Estimates for ideal, clean interfaces

Q: What does surrogate r2SCAN+rVV10 give for a CaTi2O4 (021)/GaAs (110) stack (remark: this method failed a lab check: work of separation)?
A: The W_sep is 1.89 J m-2.

Q: What does surrogate r2SCAN+rVV10 give for a Mo2B (211)/CuMnAs (001) stack?
A: The W_sep is 3.81 J m-2.

Q: What does surrogate r2SCAN+rVV10 give for Cu3Au(111) on MoN(0001) (δ-MoN structure) (remark: this method has passed no lab check, and failed one on pairs that react)?
A: The W_sep is 2.25 J m-2.

Q: What does surrogate r2SCAN+rVV10 give for a Nb5Te4 (100)/Li2CeP2 (0001) stack (remark: this method failed a lab check: work of separation)?
A: The W_sep is 0.23 J m-2.

Task: estimate the surrogate r2SCAN+rVV10 result for Fm-3m Co2MnSn(110) on P4mm PbTiO3(100) (remark: this method failed a lab check: work of separation).
Answer: W_sep 1.7 J m-2

Task: estimate the surrogate r2SCAN+rVV10 result for P63/mmc RhTe(10-11) on R-3m Pt3Te4(0001).
Answer: W_sep 0.66 J m-2

Task: estimate the surrogate r2SCAN+rVV10 result for corundum-type Al2O3 (01−12) covered by NiAl (110) (remark: this method failed a lab check: a work of adhesion's change between two substrates).
Answer: W_sep 1.19 J m-2

Task: estimate the surrogate r2SCAN+rVV10 result for Pm-3m RuAl(111) on P6222 NbGe2(10-11).
Answer: W_sep 4.71 J m-2